Properties predicted by machine learning for possibly hypothetical materials (not simulated directly).

According to ML-r2SCAN, a-Al₀.₇₂Si₀.₂₅La₀.₀₃O₁.₁₀₃N₀.₃₄₈ (remark: a learned potential made the glass) has a predicted electronic gap counting tail states of 3.31 eV.
According to ML-r2SCAN+rVV10 with HSE06 band edges, the Pt₃Sn(111)/1L-Bi₂Te₃ contact (remark: this method failed a lab check) has an n-type Schottky barrier height of -0.49 eV.
At the ML-HSE06+SOC level, the GaSb₀.₄₃₇₅As₀.₅₆₂₅–Ga₀.₉₃₇₅In₀.₀₆₂₅Sb heterointerface, strained to InP (110) (remark: this method failed a lab check) shows a barrier height for electrons going from GaAs₀.₅₆₂₅Sb₀.₄₃₇₅ to In₀.₀₆₂₅Ga₀.₉₃₇₅Sb of 0.28 eV.
According to ML-r2SCAN, Pt₂SrSi₂ (space group I4/mmm, No. 139) has an electrical resistivity at 300 K of 29.2 μΩ cm.
According to ML-r2SCAN with hybrid band edges, amorphous Al0.5Ca0.5O0.76N0.33 on GaAs (remark: a learned potential made the glass; this method failed a lab check) has a CBO (Al₀.₅Ca₀.₅O₀.₇₆N₀.₃₃ relative to GaAs) of 1.44 eV.
According to ML-r2SCAN, crystalline AgNi/a-ZrO₂ (remark: a learned potential made the glass) has an unrelaxed interfacial separation energy per unit area of 1.00 J/m2.
According to ML-r2SCAN, Ti14MoWC16 (space group P-1) (remark: without LO-TO splitting) has a highest-frequency Γ mode without LO–TO splitting of 751 cm^-1.
At the ML-HSE06+SOC level, In0.125Al0.875As/In0.4375Al0.5625As on InP(001) (remark: this method failed a lab check) shows a barrier height for holes going from In₀.₁₂₅Al₀.₈₇₅As to In₀.₄₃₇₅Al₀.₅₆₂₅As of -0.05 eV.
According to ML-r2SCAN, RhAl₂La₃O₉ (space group P6₃/m, No. 176) has an enthalpy of formation of -3.17 eV/atom.
At the ML-r2SCAN level, a-Al₀.₈₂La₀.₁Y₀.₀₈O₀.₇₀₄N₀.₅₃₁ (remark: a learned potential made the glass) shows a static relative permittivity εr of 12.3.
At the ML-RPBE level, the (001) surface of TiHf2N (space group P4/nmm) shows a DFT-RPBE OH adsorption energy of -1.16 eV.
According to ML-HSE06, Ti₆Sr₂O₁₃ (space group C2/m, No. 12) has an ion-clamped dielectric constant of 5.83.
At the ML-r2SCAN level, a single molybdenum impurity atom in Sn (tin) (space group Fd3̄m, No. 227) shows an enthalpy of solution from the pure element of 3.20 eV.
According to ML-r2SCAN+rVV10, the β-NaFeO2-type MgSiN₂(100)–Zn(0001) interface (remark: this method failed a lab check) has an ideal work of separation (W_sep) of 1.37 J/m2.
According to ML-r2SCAN+rVV10, the (001) face of PtK₂As₂ (space group Cmcm, No. 63) has a surface energy σ of 0.38 J/m2.
At the ML-r2SCAN level, BaCa3Th4Ag6 (space group Cmcm) shows a plasma frequency of 2.48 eV.
At the ML-HSE06 level, TaCuNa₂Se₄ (space group P4̄2m, No. 111) (remark: without LO-TO splitting) shows a highest-frequency Γ mode without LO–TO splitting of 290 cm^-1.
According to ML-r2SCAN, Zr₃TeS₅ (space group P31m, No. 157) has an ion-clamped dielectric constant of 9.4.
At the ML-r2SCAN+rVV10 with HSE06 band edges level, hexagonal CdS(112̄0) with a cubic FeCo(110) overlayer (remark: this method failed a lab check) shows an n-type Schottky barrier height of -0.10 eV.
According to ML-r2SCAN, Y₆CO₂N₂ (space group Pm, No. 6) has a predicted E_gap of 0.00 eV.
According to ML-r2SCAN, Au₂MgO₄ (space group I4₁/a, No. 88) (300 K) has a phonon thermal conductivity of the isotopically pure crystal of 5.1 W/(m·K).
According to ML-r2SCAN, Ag₇Ni₄Ga₄Zn₃Y₆ (space group P222, No. 16) has a plasma frequency of 3.30 eV.
According to ML-r2SCAN+rVV10, Mg₃O₂Se (space group Cmc2₁, No. 36) has an enthalpy of formation of -2.37 eV/atom.
According to ML-r2SCAN+rVV10 with HSE06 band edges, cubic C(111) with a fcc Al(100) overlayer, lattice match 3 (remark: this method failed a lab check) has an n-type Schottky barrier height of 4.20 eV.
At the ML-HSE06+D3 level, SnAgLa₃S₇ (space group P6₃, No. 173) shows a predicted E_gap of 2.92 eV.
According to ML-r2SCAN+rVV10, amorphous 93.3SnO₂·3.6In₂O₃·3.1ZnO (remark: a learned potential made the glass) has a Young modulus of 127 GPa.
According to an ML model of a dielectric-dependent hybrid+SOC, the KNbO₃–PbTi₀.₅Hf₀.₅O₃ heterointerface, strained to KTaO₃ (001) (remark: this method failed a lab check) has a barrier height for holes going from KNbO₃ to PbHf₀.₅Ti₀.₅O₃ of -0.89 eV.
According to ML-r2SCAN, the (110) face of Fe₄CrCu₃ (space group P4/mmm, No. 123) has a surface energy σ of 2.04 J/m2.
At the ML-HSE06+SOC level, the In₀.₉₃₇₅Al₀.₀₆₂₅As₀.₉₃₇₅Sb₀.₀₆₂₅–In₀.₈₁₂₅Al₀.₁₈₇₅As₀.₈₁₂₅Sb₀.₁₈₇₅ heterointerface, strained to GaSb (001) (remark: this method failed a lab check) shows a barrier height for electrons going from In₀.₉₃₇₅Al₀.₀₆₂₅As₀.₉₃₇₅Sb₀.₀₆₂₅ to In₀.₈₁₂₅Al₀.₁₈₇₅As₀.₈₁₂₅Sb₀.₁₈₇₅ of 0.20 eV.
At the ML-PBEsol level, the (21-31) surface of Mn2SiO4 (space group R-3) shows a VBM depth below vacuum of 4.72 eV.
According to ML-r2SCAN+rVV10, amorphous 26.5Al₂O₃·41.1HfO₂·26.5MgO·6La₂O₃ (remark: a learned potential made the glass) has a Young modulus of 133 GPa.
At the ML-r2SCAN+rVV10 level, Bi₃YLa₂ (space group P3̄m1, No. 164) shows a bulk modulus of 55 GPa.